Surrogate-model predictions

- TiN(100)/Nb₂AlC(0001) junction: ML-r2SCAN+rVV10 ideal work of separation 3 J/m²
- RbNdO₂(0001)/cubic ZnS(111)A junction: ML-r2SCAN+rVV10 ideal work of separation 0.5 J/m²
- Pd(111)/K₂Se(111) junction: ML-r2SCAN+rVV10 (remark: this method failed a lab check: work of separation) ideal work of separation 0.8 J/m²
- YCu₅(112̄1)/PaIr₃(100) junction: ML-r2SCAN+rVV10 ideal work of separation 4.3 J/m²